Machine-learning estimates.

When Ba$_2$GeSe$_4$ (P2$_1$/m, no. 11) is calculated with ML-r2SCAN+rVV10, the ΔH$_f$ is -1.59 eV per atom.
When Ni$_2$AgAl (Fm$\bar{3}$m, no. 225) is calculated with ML-DFT-r2SCAN, the ΔH$_f$ is -0.19 eV per atom.
When amorphous Te62As24K14 oxide is calculated with ML-r2SCAN+rVV10 (remark: a learned potential made the glass), the mass density ρ$_m$ is 5.02 g/cm³.
We ran ML-r2SCAN with HSE06 band edges on a Cl substitutional on O in LuMgAl$_5$SiO$_{12}$ (C2/c, no. 15) (remark: further charges may be stable) and found that its (0/+1) level relative to the valence band maximum is 5.68 eV.
When non-crystalline Ta$_{0.86}$Pb$_{0.14}$O$_x$ is calculated with ML-r2SCAN+rVV10 (remark: a learned potential made the glass), the mass density ρ$_m$ is 7.66 g/cm³.
When LaScGe$_2$ (Pnma, no. 62) is calculated with ML-DFT-r2SCAN, the ΔH$_f$ is -0.88 eV per atom.
When Ag2RuCl8 (#12) is calculated with ML-DFT-r2SCAN (remark: without LO-TO splitting), the highest Γ-point phonon frequency is 360 1/cm.
We ran ML-r2SCAN+rVV10 on the (111) surface of Ba2CrWO6 (C2/m) and found that its surface energy per unit area is 1.25 J/m².
We ran ML-HSE06 + spin-orbit coupling on the AlAs$_{1-x}$Sb$_x$ (x = 0.1875)–Si$_{1-x}$Ge$_x$ (x = 0.6875) heterointerface, coherently strained to (001)-oriented Si (remark: this method failed a lab check) and found that its hole barrier from AlAs$_{0.8125}$Sb$_{0.1875}$ into Si$_{0.3125}$Ge$_{0.6875}$ is -0.50 eV.
We ran ML-DFT-r2SCAN on BaY$_2$WTe$_6$ (P2$_1$/m, no. 11) and found that its plasma frequency is 1.13 eV.
When Cu3Co on amorphous ZrO2 is calculated with ML-DFT-r2SCAN (remark: a learned potential made the glass; this method failed a lab check), the eWF is 4.14 eV.
When Zn$_3$GaSbO$_7$ (I4mm, no. 107) is calculated with ML-DFT-HSE06, the predicted E$_g$ is 2.32 eV.
When the In$_x$Al$_{1-x}$As (x = 0.1875)–In$_{0.1875}$Al$_{0.8125}$As$_{0.75}$Sb$_{0.25}$ heterointerface, coherently strained to (001)-oriented InSb is calculated with ML-HSE06 + spin-orbit coupling (remark: this method failed a lab check), the hole barrier from In$_{0.1875}$Al$_{0.8125}$As into In$_{0.1875}$Al$_{0.8125}$As$_{0.75}$Sb$_{0.25}$ is -0.10 eV.
We ran an ML model of a learned potential on amorphous Al68Ga32 oxynitride with 12% N and found that its ρ$_{mass}$ is 3.43 g/cm³.
We ran ML-DFT-r2SCAN on Ba$_2$Mn$_3$CuSi$_4$ (P$\bar{4}$m2, no. 115) and found that its shear modulus μ is 44.3 GPa.
When a tetragonal ZrAl$_3$(101) contact to rhombohedral KSmS$_2$(10$\bar{1}$4) is calculated with ML-r2SCAN+rVV10 with HSE06 band edges (remark: this method failed a lab check; 4f levels left out), the n-SBH is 0.59 eV.